# A fitted model's guesses (not first-principles results)

Q: What does ML-r2SCAN give for a Zr$_2$Cu contact on ZnTe(001)?
A: The specific interfacial energy is -0.05 J/m2.

Task: estimate the ML-r2SCAN result for Y on CdTe(110).
Answer: specific interfacial energy -2.11 J/m2

Task: estimate the ML-r2SCAN result for a CoSi contact on 6H-SiC(0001).
Answer: specific interfacial energy 2.16 J/m2

Task: estimate the ML-r2SCAN result for a TiZn$_3$ contact on InAlAs$_2$(001).
Answer: specific interfacial energy 0.50 J/m2

Q: What does ML-r2SCAN give for Re2P on Ge(111)?
A: The specific interfacial energy is 1.37 J/m2.

Task: estimate the ML-r2SCAN result for a LaB$_6$ contact on GaN(0001).
Answer: specific interfacial energy 1.93 J/m2

Q: What does ML-r2SCAN give for a Ni$_2$Si contact on Cd$_2$SeTe(110)?
A: The specific interfacial energy is 1.47 J/m2.

Task: estimate the ML-r2SCAN result for a VP contact on 4H-SiC(0001).
Answer: specific interfacial energy 1.66 J/m2

Q: What does ML-r2SCAN give for an YIr contact on AlSb(110)?
A: The specific interfacial energy is -0.06 J/m2.

Q: What does ML-r2SCAN give for a Hf$_5$Si$_3$ contact on diamond(110)?
A: The specific interfacial energy is 3.59 J/m2.

Task: estimate the ML-r2SCAN result for a NbB$_2$ contact on Ga$_2$AsP(110).
Answer: specific interfacial energy 1.22 J/m2

Q: What does ML-r2SCAN give for a HfPd$_3$ contact on GaN(0001)?
A: The specific interfacial energy is 1.67 J/m2.

Task: estimate the ML-r2SCAN result for a PtAl$_2$ contact on ZnO(0001).
Answer: specific interfacial energy -2.58 J/m2

Task: estimate the ML-r2SCAN result for ZrOs on BP(110).
Answer: specific interfacial energy 1.10 J/m2

Q: What does ML-r2SCAN give for a Mg$_2$Y contact on InGaAs$_2$(001)?
A: The specific interfacial energy is -1.39 J/m2.

Task: estimate the ML-r2SCAN result for AgZn on GaN(10-10).
Answer: specific interfacial energy 1.37 J/m2

Q: What does ML-r2SCAN give for an α-FeSi$_2$ contact on CdTe(001)?
A: The specific interfacial energy is 1.79 J/m2.

Task: estimate the ML-r2SCAN result for a Sc$_3$Si$_5$ contact on BP(110).
Answer: specific interfacial energy 0.90 J/m2

Task: estimate the ML-r2SCAN result for an YGa contact on O-terminated diamond(001).
Answer: specific interfacial energy -5.53 J/m2

Task: estimate the ML-r2SCAN result for a Pd$_2$As contact on AlGaN$_2$(10$\bar{1}$0).
Answer: specific interfacial energy 1.82 J/m2

Task: estimate the ML-r2SCAN result for a Fe$_3$Si contact on InAlP$_2$(110).
Answer: specific interfacial energy 1.99 J/m2

Q: What does ML-r2SCAN give for LaSi on ZnTe(110)?
A: The specific interfacial energy is -0.82 J/m2.

Q: What does ML-r2SCAN give for a ScSe contact on CdTe(110)?
A: The specific interfacial energy is -0.10 J/m2.

Task: estimate the ML-r2SCAN result for a PdSb contact on ZnS(001).
Answer: specific interfacial energy 1.05 J/m2